Estimated by a model fitted to DFT

Q: What does ML-estimated HSE06 give for Br at an O site next to Y on the Si site in low quartz (SiO2) (remark: shallow levels aren't counted)?
A: The 0/-2 ionization level above the VBM is 6.7 eV.